# Neural-network predictions (not calculations)

ML-r²SCAN+rVV10 predicts that ZnAl2Se4 (Cmcm) (temperature: 300) has an isotope-pure κph at room temperature, averaged over directions (BTE, r2SCAN) of 6.2 W/m·K.
ML-r²SCAN predicts that triclinic NpH3CPO5 (#2) (temp. 300 K) has a kL (no isotope scattering) of 2.44 W/m·K.
ML-r²SCAN predicts that Na2BaTe2 (P-3m1) (at 300 K) has a kL (no isotope scattering) of 2.70 W/m·K.
ML-r²SCAN gives Tl(IO3)3 (R-3) an isotope-pure κph at room temperature, averaged over directions (BTE, r2SCAN) of 1.13 W/m·K.
ML-r²SCAN predicts that Sr2PbO4 (P2/m) (at 300 K) has a kL (no isotope scattering) of 4.8 W/m·K.
ML-r²SCAN+rVV10 predicts that cubic In3MnCl3 (#221) (temp. 300 K) has a kL (no isotope scattering) of 0.87 W/m·K.
ML-r²SCAN+U predicts that monoclinic Li3CoMn2O6 (#5) (temp. 300 K) has a kL (no isotope scattering) of 6.4 W/m·K.
ML-r²SCAN+U gives monoclinic Mn4Zn2TeO8 (#12) (temp. 300 K) a kL (no isotope scattering) of 6.2 W/m·K.
ML-r²SCAN gives monoclinic Ac18Sc2Sb2W3O44 (#6) (temperature: 300) an isotope-pure κph at room temperature, averaged over directions (BTE, r2SCAN) of 1.55 W/m·K.
ML-r²SCAN predicts that rhombohedral Pb2Hf3S8 (#155) has an isotope-pure κph at room temperature, averaged over directions (BTE, r2SCAN) of 1.20 W/m·K.
ML-r²SCAN gives rhombohedral KRb6In7S14 (#148) (temperature: 300) an isotope-pure κph at room temperature, averaged over directions (BTE, r2SCAN) of 0.64 W/m·K.
ML-r²SCAN+rVV10 predicts that MgP (P42/mnm) has an isotope-pure κph at room temperature, averaged over directions (BTE, r2SCAN) of 14.1 W/m·K.
ML-r²SCAN predicts that monoclinic BaYb2F8 (#12) has an isotope-pure κph at room temperature, averaged over directions (BTE, r2SCAN) of 2.57 W/m·K.
ML-r²SCAN predicts that LaInSn2O6 (P2/c) (at 300 K) has a kL (no isotope scattering) of 3.3 W/m·K.
ML-r²SCAN gives Li12Nb3AlMo3O21 (P63/mmc) an isotope-pure κph at room temperature, averaged over directions (BTE, r2SCAN) of 5.8 W/m·K.
ML-r²SCAN+rVV10 predicts that Cs4Rb2BiSb (C2/m) (temperature: 300) has an isotope-pure κph at room temperature, averaged over directions (BTE, r2SCAN) of 0.321 W/m·K.
ML-r²SCAN gives PtPa2S5 (C2/c) (at 300 K) a kL (no isotope scattering) of 2.02 W/m·K.
ML-r²SCAN+U gives tetragonal Mn3Ni3Bi2O12 (#83) (temp. 300 K) a kL (no isotope scattering) of 4.1 W/m·K.
ML-r²SCAN predicts that orthorhombic Sc2SeO5 (#62) (temperature: 300) has an isotope-pure κph at room temperature, averaged over directions (BTE, r2SCAN) of 4.0 W/m·K.
ML-r²SCAN+rVV10 gives orthorhombic Cs2AgAs (#63) (temp. 300 K) a kL (no isotope scattering) of 0.73 W/m·K.
ML-r²SCAN predicts that tetragonal ordered CdSn0.5Si0.5P2 (#82) has an isotope-pure κph at room temperature, averaged over directions (BTE, r2SCAN) of 12.8 W/m·K.
ML-r²SCAN predicts that monoclinic NaLiMgSi (#8) has an isotope-pure κph at room temperature, averaged over directions (BTE, r2SCAN) of 2.12 W/m·K.
ML-r²SCAN+rVV10 predicts that tetragonal Ga4SnTe9 (#75) (temperature: 300) has an isotope-pure κph at room temperature, averaged over directions (BTE, r2SCAN) of 1.58 W/m·K.
ML-r²SCAN+rVV10 predicts that tetragonal Na6HgTe3 (#129) (temp. 300 K) has a kL (no isotope scattering) of 0.72 W/m·K.